# A fitted model's guesses for possibly hypothetical materials (not calculations)

## TlBa<sub>2</sub>SbTa<sub>2</sub>O<sub>9</sub> [C2, monoclinic]
ML-DFT-r2SCAN results
estimated band gap E<sub>g</sub>: 2.21 eV

## Sr<sub>3</sub>CaMg<sub>8</sub>As<sub>4</sub>N<sub>4</sub> [P4/mmm, tetragonal]
ML-DFT-r2SCAN results
modulus of rigidity: 57 GPa

## monolayer ZrS2 on IrTe2
ML-r2SCAN+rVV10 results
unrelaxed work of adhesion: 0.28 J/m2

## CdCa<sub>3</sub>O<sub>4</sub> [Pmn2<sub>1</sub>, orthorhombic], (010) surface, from the bulk band edges
ML-DFT-HSE06 results
valence band maximum below the vacuum level: 5.33 eV

## Si<sub>0.5</sub>Ge<sub>0.5</sub>/In<sub>0.4375</sub>Al<sub>0.5625</sub>As<sub>0.375</sub>P<sub>0.625</sub> heterojunction (substrate: Si<sub>0.5</sub>Ge<sub>0.5</sub>(110))
ML-HSE06+SOC results
remark: this method failed a lab check
conduction band offset (In<sub>0.4375</sub>Al<sub>0.5625</sub>As<sub>0.375</sub>P<sub>0.625</sub> relative to Si<sub>0.5</sub>Ge<sub>0.5</sub>): -0.03 eV

## YNiAs<sub>2</sub> [P4/nmm, tetragonal], (102) surface
ML-RPBE results
ΔE_OOH* (RPBE): 2.15 eV

## GaN(0001) contacted by YAu
ML-DFT-r2SCAN results
energy per unit interface area: 0.63 J/m2

## KIn<sub>2</sub>Br<sub>3</sub> [I4/mmm, tetragonal]
ML-r2SCAN+rVV10 results
estimated band gap E<sub>g</sub>: 1.84 eV

## Y3Ge5 on AlGaN2(0001)
ML-r2SCAN with HSE06 band edges results
remark: this method failed a lab check
barrier height Φ<sub>Bn</sub>: 1.69 eV

## amorphous Al39Si33K25Sr3 oxide
ML-r2SCAN+rVV10 results
remark: a learned potential made the glass
formation energy E<sub>f</sub>: -2.99 eV/atom

## Cs<sub>2</sub>Ra<sub>2</sub>SrEr<sub>2</sub>S<sub>7</sub> [Pbam, orthorhombic], S monovacancy (V<sub>S</sub>)
ML-DD-RSH-CAM results
remark: further charges may be stable; 4f levels left out
E(+/0) - E<sub>VBM</sub>: 3.40 eV

## PtSiSeS<sub>2</sub> [C2/m, monoclinic]
ML-r2SCAN+rVV10 results
m<sub>e</sub>*: 0.50 m_0

## Na<sub>9</sub>Yb<sub>2</sub>AmF<sub>24</sub> [P-3m1, trigonal]
ML-DFT-r2SCAN results
effective hole mass: 22.2 m_0

## film of β-Co(100) on tetragonal AlInAs<sub>2</sub>(100) [zincblende (110)]
ML-r2SCAN+rVV10 with HSE06 band edges results
remark: this method failed a lab check
barrier height Φ<sub>Bn</sub>: 0.50 eV

## amorphous Te70Zr30 oxynitride with 57% N
ML-r2SCAN+rVV10 results
remark: a learned potential made the glass
mass density ρ<sub>m</sub>: 5.23 g/cm3

## LiBiSe2 [Pna21]
ML-DFT-r2SCAN results
static dielectric constant ε<sub>0</sub>: 20.8

## Al(111) deposited on Si<sub>2</sub>N<sub>2</sub>O(110)
ML-r2SCAN+rVV10 results
remark: this method failed a lab check
work of separation: 1.65 J/m2

## Ba3Na4Li2S6 [I4cm], Na and Ba on each other's sites, charge: 0
ML-r2SCAN+rVV10 results
formation energy of a pair of neighbouring anti-site defects: 0.88 eV

## SrAgSnBi [Pmmm]
ML-r2SCAN+rVV10 results
ΔH<sub>f</sub>: -0.41 eV/atom

## Rb<sub>2</sub>LiVO<sub>4</sub> [Cmc2<sub>1</sub>, orthorhombic], (110) surface, from the bulk band edges
ML-DFT-r2SCAN results
valence band maximum below the vacuum level: 5.24 eV

## Ca<sub>2</sub>N/ML α-In<sub>2</sub>Se<sub>3</sub> (tetrahedral In down) contact
ML-r2SCAN+rVV10 results
unrelaxed work of adhesion: 3.06 J/m2

## amorphous tellurium scandium titanium oxide (Te<sub>0.64</sub>Sc<sub>0.32</sub>Ti<sub>0.04</sub>O<sub>1.84</sub>)
ML-DFT-r2SCAN results
remark: a learned potential made the glass
energy of formation: -2.05 eV/atom

## SrAgAuGeS<sub>4</sub> [R3, rhombohedral]
ML-r2SCAN+rVV10 results
remark: without LO-TO splitting
highest phonon wavenumber at q = 0 (without LO–TO splitting): 399 cm^-1

## Ti<sub>4</sub>InGe<sub>7</sub> [I-4m2, tetragonal], (112) surface
ML-DFT-r2SCAN results
E<sub>surf</sub>: 1.18 J/m2

## In<sub>2</sub>BiP [P4/mbm, tetragonal], (100) surface
an ML model of the study of adsorption in HSE06+D4 (starting from r2SCAN's structures) results
ΔE<sub>ads</sub> of Cl (HSE06-D4): -0.70 eV

## amorphous H63C27Si10 at 1.864 g/cm³
ML-r2SCAN+rVV10 results
remark: a learned potential made the glass
formation energy E<sub>f</sub>: -0.14 eV/atom

## LaS<sub>2</sub> [Fmm2, orthorhombic]
ML-DFT-r2SCAN results
m<sub>e</sub>*: 0.48 m_0

## LaAgSe<sub>2</sub> [P2<sub>1</sub>2<sub>1</sub>2<sub>1</sub>, orthorhombic], La-on-Ag antisite defect (La<sub>Ag</sub>)
ML-DFT-HSE06 results
remark: further charges may be stable
E(+/0) - E<sub>VBM</sub>: 1.84 eV

## Rb2N2Cl [C2/m], (40-1) surface
ML-r2SCAN+D4 results
E<sub>surf</sub>: 0.21 J/m2

## Na<sub>4</sub>La<sub>3</sub>Ta<sub>3</sub>Te<sub>8</sub>O<sub>30</sub> [I-4, tetragonal], neutral Ta monovacancy (V<sub>Ta</sub>), Ta-rich
ML-DFT-r2SCAN results
energy of formation: 13.99 eV

## TbMoFe11 [Imm2], (100) surface
ML-DFT-r2SCAN results
vacuum work function: 3.99 eV

## fcc Pd, S in dilute solid solution
ML-DFT-r2SCAN results
solution enthalpy referenced to the pure solute element: 0.29 eV